Rough figures, taken from calculations and perturbed at random

According to approximate HSE06, the 1NN complex of the Al_Zr substitutional defect with the W-on-Hf substitution in Hf0.5Zr0.5O2 in hafnia's polar orthorhombic form, with Hf and Zr in alternate (001) planes (remark: some electrons of Al_Zr–W_Hf(-4) may be the host's own) has a -3/-4 level relative to the VBM of 5.63 eV. According to approximate HSE06, Mg on the Hf sublattice with a single Cu interstitial as its nearest neighbour in m-HfO2 has a binding energy (positive if they attract) (Mg_Hf(-2) + Cu_i(+2) → Mg_Hf–Cu_i(0)) of 2.56 eV. At the approximate HSE06 level, Al on Si's site next to a vacancy of C in 3C-SiC shows an energy gain upon Al_Si(-1) + v_C(+1) → Al_Si–v_C(0) of 1.32 eV. At the approximate HSE06 level, a Ge_Al substitution next to Si replacing an Al atom in alpha-Al2O3 shows a pair binding energy (Ge_Al(-1) + Si_Al(-1) → Ge_Al–Si_Al(-2)) of 1.17 eV. At the approximate HSE06 level, a Ge_Si substitution paired with a C_i interstitial in diamond cubic Si (Fd-3m) shows a +1/0 thermodynamic level (from VBM) of 0.53 eV. According to approximate HSE06, the Si_Ga-N_i complex in wurtzite GaN (P63mc) has a neutral-state association energy of 2.33 eV. According to approximate HSE06, Al vacancy in wurtzite AlN (remark: v_Al can rearrange into a lower defect) has a 0/-1 transition level relative to the CBM (downward) of 3.27 eV. According to approximate HSE06, scandium in place of one zirconium atom paired with interstitial hydrogen in monoclinic ZrO2 has a pair binding energy for a Fermi level at mid-gap of 0.36 eV.